Estimates for ideal, clean interfaces

estimated r2SCAN+rVV10 predicts that TbMg(100) covered by Zr₅Si₃(101̄0) has a work per unit area to separate the interface into two free surfaces of 2.79 J m-2.

estimated r2SCAN+rVV10 predicts that Cr₂AlC(0001) covered by ZrNi₃(101̄0) has a work per unit area to separate the interface into two free surfaces of 5.02 J m-2.

estimated r2SCAN+rVV10 gives NbIr₃(111) covered by LiPd(101̄1) a work per unit area to separate the interface into two free surfaces of 3.65 J m-2.

estimated r2SCAN+rVV10 predicts that BaAgP(0001) covered by hexagonal Co(0001) (remark: this method failed a lab check: work of separation) has a work per unit area to separate the interface into two free surfaces of 0.86 J m-2.

estimated r2SCAN+rVV10 predicts that Fm-3m Al(100) on I4/mcm AgAuF4(100) (remark: this method failed a lab check: work of separation) has a work per unit area to separate the interface into two free surfaces of 4.09 J m-2.

estimated r2SCAN+rVV10 gives Pnma YFeO3(110) on Pnma YScO3(110) a work per unit area to separate the interface into two free surfaces of 4.08 J m-2.

estimated r2SCAN+rVV10 predicts that Hf₂Te(100) covered by Nb₅Si₃(101) has a work per unit area to separate the interface into two free surfaces of 2.73 J m-2.

estimated r2SCAN+rVV10 predicts that Cu(100) covered by Bi(011̄5) has a work per unit area to separate the interface into two free surfaces of 1.59 J m-2.

estimated r2SCAN+rVV10 predicts that VNi₃(112) covered by Pd₃Sn(111) has a work per unit area to separate the interface into two free surfaces of 3.72 J m-2.

estimated r2SCAN+rVV10 gives P63/m Ti3Se4(10-10) on Fm-3m SrF2(110) (remark: this method failed a lab check: work of separation) a work per unit area to separate the interface into two free surfaces of 0.75 J m-2.

estimated r2SCAN+rVV10 predicts that Ba₂ZrO₄(001) covered by MgS(100) has a work per unit area to separate the interface into two free surfaces of 0.54 J m-2.

estimated r2SCAN+rVV10 gives Ta(111) covered by LaMg(100) a work per unit area to separate the interface into two free surfaces of 2.86 J m-2.

estimated r2SCAN+rVV10 predicts that RbTmO₂(0001) covered by Hf₂S(101̄0) (remark: this method failed a lab check: work of separation) has a work per unit area to separate the interface into two free surfaces of 0.35 J m-2.

estimated r2SCAN+rVV10 gives La(001) bonded to B-terminated rhenium diboride-structured ReB₂(0001) (remark: this method has passed no lab check, and failed one on pairs that react) a reversible work per unit area to separate the interface into two free surfaces of 3.46 J m-2.

estimated r2SCAN+rVV10 gives Zr₂Se(110) covered by Ni(100) a work per unit area to separate the interface into two free surfaces of 4 J m-2.

estimated r2SCAN+rVV10 gives AlP(111)A covered by TiGe₂(010) (remark: this method failed a lab check: work of separation) a work per unit area to separate the interface into two free surfaces of 1.47 J m-2.